ML-r2SCAN+rVV10 with HSE06 band edges predicts that the cubic PbTiO3(110)/SiGe(110) heterointerface has a conduction-band edge of the film above that of the substrate of -0.85 eV.
ML-r2SCAN+rVV10 with HSE06 band edges predicts that the cubic LaAlO3(110)/BaSiO3(001) heterointerface has a conduction-band edge of the film above that of the substrate of -0.98 eV.
ML-r2SCAN+rVV10 with HSE06 band edges gives the NaBr(100)/Sn2S3(001) heterointerface a conduction-band edge of the film above that of the substrate of 2.63 eV.
ML-r2SCAN+rVV10 with HSE06 band edges gives the ThO2(110)/CdCN2(01-12) heterointerface a conduction-band edge of the film above that of the substrate of 1.15 eV.
ML-r2SCAN+rVV10 with HSE06 band edges gives the LiZnP(110)/HgCdTe2(100) [zincblende (110)] heterointerface a conduction-band edge of the film above that of the substrate of 1.62 eV.
ML-r2SCAN+rVV10 with HSE06 band edges predicts that the Cu2ZnSiTe4(001)/cubic LaAlO3(100) heterointerface has a conduction-band edge of the film above that of the substrate of -1.37 eV.
ML-r2SCAN+rVV10 with HSE06 band edges predicts that the InPS4(100)/NaTmS2(10-14) heterointerface (remark: 4f levels left out) has a conduction-band edge of the film above that of the substrate of -0.90 eV.
ML-r2SCAN+rVV10 with HSE06 band edges predicts that the Bi2OS2(001)/tetragonal GeO2(110) heterointerface has a conduction-band edge of the film above that of the substrate of 0.26 eV.
ML-r2SCAN+rVV10 with HSE06 band edges predicts that the SnF4(001)/Al2Ge2O7(11-1) heterointerface has a conduction-band edge of the film above that of the substrate of -3.00 eV.
ML-r2SCAN+rVV10 with HSE06 band edges gives the InGaSb2(001) [zincblende (100)]/RbLuSe2(10-14) heterointerface a conduction-band edge of the film above that of the substrate of -0.89 eV.
ML-r2SCAN+rVV10 with HSE06 band edges predicts that the cubic CdS(100)/Ba2CaWO6(001) heterointerface has a conduction-band edge of the film above that of the substrate of -1.01 eV.
ML-r2SCAN+rVV10 with HSE06 band edges gives Pnma CaSc2O4(001) on Pca21 ZrO2(100) a conduction-band edge of the film above that of the substrate of 0.27 eV.
ML-r2SCAN+rVV10 with HSE06 band edges predicts that I4/mcm AgAuF4(100) on Pnma Sb2S3(101) has a conduction-band edge of the film above that of the substrate of -0.59 eV.
ML-r2SCAN+rVV10 with HSE06 band edges predicts that the SiO2(110) [I-42d]/Ba2NF(0001) heterointerface has a conduction-band edge of the film above that of the substrate of 0.84 eV.
ML-r2SCAN+rVV10 with HSE06 band edges gives F-43m ZnS(110) on Fm-3m CsH(110), fit 2 a conduction-band edge of the film above that of the substrate of 0.19 eV.
ML-r2SCAN+rVV10 with HSE06 band edges gives the KNdS2(10-14)/Ga7Te10(01-12) heterointerface (remark: 4f levels left out) a conduction-band edge of the film above that of the substrate of 0.28 eV.
ML-r2SCAN+rVV10 with HSE06 band edges predicts that the RbTbS2(10-11)/Cd2GeAs4(100) heterointerface (remark: 4f levels left out) has a conduction-band edge of the film above that of the substrate of 0.70 eV.
ML-r2SCAN+rVV10 with HSE06 band edges predicts that C2/m CuNbO3(110) on I4/mmm Sr3Ti2O7(001) has a conduction-band edge of the film above that of the substrate of -0.33 eV.
ML-r2SCAN+rVV10 with HSE06 band edges predicts that the GaP(110)/ZnSb(010) heterointerface has a conduction-band edge of the film above that of the substrate of 0.76 eV.
ML-r2SCAN+rVV10 with HSE06 band edges predicts that Fdd2 Sr3As4(010) on Fd-3m Si(100) has a conduction-band edge of the film above that of the substrate of -0.14 eV.
ML-r2SCAN+rVV10 with HSE06 band edges gives the rhombohedral MoS2(0001)/BaMg2As2(0001) heterointerface a conduction-band edge of the film above that of the substrate of -1.02 eV.
ML-r2SCAN+rVV10 with HSE06 band edges predicts that I4/mmm Sr3Ti2O7(001) on R-3m CdCN2(01-12) has a conduction-band edge of the film above that of the substrate of -0.44 eV.
ML-r2SCAN+rVV10 with HSE06 band edges gives the SnS(100)/Bi2Se3O10(100) heterointerface a conduction-band edge of the film above that of the substrate of 0.27 eV.
ML-r2SCAN+rVV10 with HSE06 band edges gives the Ba2ZnN2(101)/Pb2ZrTiO6(110) [perovskite (100)] heterointerface a conduction-band edge of the film above that of the substrate of -1.16 eV.